Rough figures, taken from calculations and perturbed at random

{"formula": "α-quartz SiO2", "sg": "P3221", "case": "C_Si-C_Si pair", "xc": "approximate HSE06", "remark": "C_Si–C_Si(0) may not be converged; the host may rearrange around C_Si–C_Si(-1)", "position of the 0/-1 level above the VBM [eV]": 5.25}
{"formula": "alpha-Al2O3", "sg": "R-3c", "case": "Hf occupying one Al site in the first coordination shell of the Zr-on-Al substitution", "xc": "approximate HSE06", "transition level below conduction band (-1/-2) [eV]": 0.29}
{"formula": "wurtzite GaN", "case": "P substituting for N and a single Ga vacancy on neighbouring sites", "xc": "approximate HSE06", "remark": "P_N–v_Ga can rearrange into a lower defect", "energy of the -2/-3 transition above the valence band top [eV]": 2.58}
{"formula": "HfZrO4", "sg": "Pc", "case": "Ga_Hf-Mg_Hf pair, an ordered alloy", "xc": "approximate HSE06", "remark": "some electrons of Ga_Hf–Mg_Hf(-5) may be the host's own; Ga_Hf–Mg_Hf(-5) may not be converged; the host may rearrange around Ga_Hf–Mg_Hf(-5)", "ε(-3/-5) referenced to the valence band edge [eV]": 5.14}
{"formula": "monoclinic ZrO2", "sg": "P21/c", "case": "first-neighbour pair formed by the Mg-on-Zr substitution and Si occupying one Zr site", "xc": "approximate HSE06", "remark": "the host may rearrange around Mg_Zr–Si_Zr(+1); a lower state of Mg_Zr–Si_Zr(+1) may be missing", "energy gain upon Mg_Zr(0) + Si_Zr(+1) → Mg_Zr–Si_Zr(+1) [eV]": 1.08}
{"formula": "Sc2O3", "case": "K interstitial in the +1 charge state, bixbyite", "xc": "approximate HSE06", "activation energy for migration (in all three dimensions) [eV]": 1.72}
{"formula": "crystalline InGaZnO4, with Ga and Zn ordered in rows", "case": "interstitial Mg atom [+2]", "xc": "approximate r2SCAN", "migration energy (along [0 1 0]) [eV]": 0.75}
{"formula": "MgO", "sg": "Fm-3m", "case": "nearest-neighbor pair of Na substituting for Mg and N in place of one O atom", "xc": "approximate HSE06", "energy of the 0/-1 transition above the valence band top [eV]": 1.14}
{"formula": "3C-SiC", "sg": "F-43m", "case": "B on the C sublattice in the first coordination shell of the Al_Si substitutional defect", "xc": "approximate HSE06", "fixed-charge binding energy (q = -2) [eV]": -1.36}
{"formula": "polar orthorhombic HfO2", "case": "Hf vacancy with Ti substituting for Hf as its nearest neighbour", "xc": "approximate HSE06", "remark": "Ti_Hf–v_Hf(+2) can rearrange into a lower defect; the host may rearrange around Ti_Hf–v_Hf(+2); Ti_Hf–v_Hf can rearrange into a lower defect; the host may rearrange around Ti_Hf(+2); v_Hf(0) can rearrange into a lower defect; the host may rearrange around v_Hf(0); v_Hf can rearrange into a lower defect", "pair binding energy (Ti_Hf(+2) + v_Hf(0) → Ti_Hf–v_Hf(+2)) [eV]": 0.93}
{"formula": "A-type La2O3", "case": "interstitial H next to interstitial H", "xc": "approximate HSE06", "defect-pair binding energy for H_i(-1) + H_i(+1) → H_i–H_i(0) [eV]": 0.29}
{"formula": "silicon", "case": "Bi_Si-Zn_Si complex", "xc": "approximate HSE06", "binding energy (Fermi level at mid-gap) [eV]": 1.42}
{"formula": "bixbyite Y2O3", "case": "Zr_Y-V_O complex", "xc": "approximate HSE06", "complex binding energy, Zr_Y(-1) + v_O(0) → Zr_Y–v_O(-1) [eV]": 0.52}
{"formula": "bulk 2H-WS2", "case": "1NN complex of one H atom in an interstitial position with the Mo-on-W substitution", "xc": "approximate HSE06", "thermodynamic charge transition level (0/-1) from the valence band [eV]": 1.32}
{"formula": "zinc-blende InP", "case": "nearest-neighbor pair of a V_In vacancy and a silicon atom occupying an indium site", "xc": "approximate HSE06", "remark": "Si_In–v_In(+1) can rearrange into a lower defect; the host may rearrange around Si_In–v_In(+1); Si_In–v_In can rearrange into a lower defect; v_In(0) can rearrange into a lower defect; the host may rearrange around v_In(0); v_In can rearrange into a lower defect", "binding energy associated with Si_In(+1) + v_In(0) → Si_In–v_In(+1) [eV]": -0.04}
{"formula": "monoclinic Ga2O3", "case": "substitutional Ca on the Ga sublattice next to Fe in place of one Ga atom", "xc": "approximate HSE06", "binding energy (positive if they attract) (Fermi level at the conduction band's bottom) [eV]": 0.2}